Q: What does ML-r2SCAN give for Ga2AsP(110) contacted by zirconium carbide?
A: The interface energy is 0.4 J/m².

Q: What does ML-r²SCAN+rVV10 give for MgSiO3 (space group Cmcm, No. 63)?
A: The predicted band gap is 6.1 eV.

Q: What does ML-r2SCAN give for a neutral N vacancy in Zr2InN (space group P63/mmc) (N-rich)?
A: The formation energy is 4.6 eV.

Q: What does ML-r2SCAN give for Ga2HgTl3F9 (space group P-3m1, No. 164)?
A: The electron effective mass is 0.7 electron masses.